| Crystal | Symmetry | Theory | Result |
|---|---|---|---|
| Be2Br8Cs3Na | P-3m1, No. 164 | ML-r2SCAN + SOC | valence-band spin splitting 0.00 meV |
| CH7ICuGa2O6 | Pnma, No. 62 | ML-r2SCAN+rVV10 shifted to the HSE06 gap | estimated absorption onset relative to the band gap 0.068 eV |
| Bi5Hf2InZr | Cmcm, No. 63 | ML-r2SCAN+rVV10 | hyperbolic bandwidth 0.000 eV |
| mercury gallium sulfide | I-4, No. 82 | ML-r²SCAN | abs(dh) 0.00 pC/N |